indium gallium telluride In₃GaTe₄ [P31m] by ML-r2SCAN+rVV10 shifted to the HSE06 gap => birefringence at 589 nm 0.204
cesium strontium sulfide CsSrS₃ [P3] by ML-r2SCAN+rVV10 shifted to the HSE06 gap => birefringence at 589 nm 0.201
C20 Li20 N6 O8 Zn1 [P-1] by ML-r2SCAN+rVV10 shifted to the HSE06 gap => birefringence at 589 nm 0.39
thorium zirconium fluoride ThZrF₈ [P2₁/c] by ML-r2SCAN shifted to the HSE06 gap => birefringence at 589 nm 0.0203
cesium silver cerium bromide CsAgCeBr₆ [P-31c] by ML-r2SCAN+rVV10 shifted to the HSE06 gap => birefringence at 589 nm 0.180
Cu2 O8 S1 Te1 [Cmce] by ML-r2SCAN+rVV10 shifted to the HSE06 gap => birefringence at 589 nm 0.235
barium platinum oxide Ba₄Pt₃O₁₀ [Fmm2] by ML-r2SCAN shifted to the HSE06 gap => birefringence at 589 nm 0.204
thallium rhenium technetium sulfide Tl₂ReTcS₄ [P1] by ML-r2SCAN+rVV10 shifted to the HSE06 gap => birefringence at 589 nm 0.55
germanium monoxide [R3m] by ML-r2SCAN+rVV10 shifted to the HSE06 gap => birefringence at 589 nm 0.31
lithium lead scandium chloride LiPbScCl₆ [P-31c] by ML-r2SCAN shifted to the HSE06 gap+SOC => birefringence at 589 nm 0.0115
Cs2PtF2I4 [I4/mmm] by ML-r2SCAN+rVV10 shifted to the HSE06 gap => birefringence at 589 nm 0.82
indium yttrium fluoride In₃YF₇ [Cm] by ML-r2SCAN shifted to the HSE06 gap => birefringence at 589 nm 0.51
Zn2NpMoO6 [P21/c] by ML-r2SCAN+U shifted to the HSE06 gap => birefringence at 589 nm 0.28
Ga2 H12 N2 Y2 [P2₁2₁2₁] by ML-r2SCAN+rVV10 shifted to the HSE06 gap => birefringence at 589 nm 0.064
ZnOF2 [C2/m] by ML-r2SCAN+rVV10 shifted to the HSE06 gap => birefringence at 589 nm 0.081
Cs5Ga3TcH21 [P1] by ML-r2SCAN shifted to the HSE06 gap => birefringence at 589 nm 0.0136
LiAlSe2 [Pna21] by ML-r2SCAN+rVV10 shifted to the HSE06 gap => birefringence at 589 nm 0.0172
lithium iron rhodium oxide Li₂FeRhO₄ [P-1] by ML-r2SCAN+U shifted to the HSE06 gap => birefringence at 589 nm 0.34
Cl3 F1 W1 [P-1] by ML-r2SCAN+U+rVV10 shifted to the HSE06 gap => birefringence at 589 nm 0.54
C₁₀H₁₈MnN₄S₁₀ [C2/m] by ML-r2SCAN+U+rVV10 shifted to the HSE06 gap => birefringence at 589 nm 0.67
Cl5 Rb2 S1 U1 [I4mm] by ML-r2SCAN+U shifted to the HSE06 gap => birefringence at 589 nm 0.124
rubidium strontium aluminum fluoride RbSrAlF₆ [Imma] by ML-r2SCAN shifted to the HSE06 gap => birefringence at 589 nm 0.0062
C₁₀H₁₀O₂S₂ [C2/c] by ML-r2SCAN+rVV10 shifted to the HSE06 gap => birefringence at 589 nm 0.28
Bi1 Ca1 Cu1 S2 Te1 [Cmcm] by ML-r2SCAN+rVV10 shifted to the HSE06 gap => birefringence at 589 nm 0.51
strontium calcium platinum oxide Sr₃CaPt₂O₈ [P4mm] by ML-r2SCAN+U shifted to the HSE06 gap => birefringence at 589 nm 0.144
RaMgZn2F8 [P-1] by ML-r2SCAN shifted to the HSE06 gap => birefringence at 589 nm 0.0196
Na6Be3Re6Se8F14 [Pnma] by ML-r2SCAN+rVV10 shifted to the HSE06 gap => birefringence at 589 nm 0.34
C₈H₁₂Br₄Se [P-1] by ML-r2SCAN+rVV10 shifted to the HSE06 gap => birefringence at 589 nm 0.33
Li2 O9 S2 Ta1 [I4cm] by ML-r2SCAN+U shifted to the HSE06 gap => birefringence at 589 nm 0.060
SrSbH [R3m] by ML-r2SCAN shifted to the HSE06 gap => birefringence at 589 nm 0.35
AlNpO4 [Pnc2] by ML-r2SCAN shifted to the HSE06 gap => birefringence at 589 nm 0.192
silver magnesium scandium sulfide AgMg₂ScS₄ [Cmmm] by ML-r2SCAN+rVV10 shifted to the HSE06 gap => birefringence at 589 nm 0.107